Output of a DFT surrogate for known or invented materials (not simulated directly)

We ran ML-r2SCAN+rVV10 with HSE06 band edges on a ZnS(110) [F-43m]/ZnS(100) [F-43m] heterostructure, fit 2 and found that its band offset CBM(film) − CBM(substrate) is 0.0 eV.

We ran ML-r2SCAN meta-GGA on Al₄Zn₅Ga₆Pd₃Pt₂Rh₅ (Amm2, #38) and found that its stiffness matrix element C66 is 77 GPa.